Properties predicted by machine learning (not simulated directly).

Compound	Space group	Theory	Bulk modulus [GPa]
KHg(HF2)F4	P-1	ML-r2SCAN	21